Calculated results with some random noise added

When a N-for-O substitution in polar orthorhombic hafnium dioxide in Pca21 is calculated with approximate HSE06, the charge-state transition level (0/−) referenced to the VBM is 2.67 eV.

When the Ti-C pair (Ti_Hf–C_O) in monoclinic ordered Hf0.5Zr0.5O2 in Pc (an ordered alloy) is calculated with approximate HSE06 (remark: the host may rearrange around C_O–Ti_Hf(+4)), the charge-state transition level (4+/2+) referenced to the VBM is 2.07 eV.

We ran approximate HSE06 on a nitrogen–aluminum divacancy (Va_N–Va_Al) in wurtzite aluminum nitride (remark: at or just beyond a band edge in HSE06) and found that its charge-state transition level (2−/3−) referenced to the VBM is 5.66 eV.

When the H-In pair (H_i–In_Ga) in wurtzite gallium(III) nitride is calculated with approximate HSE06, the charge-state transition level (+/−) referenced to the VBM is 3.18 eV.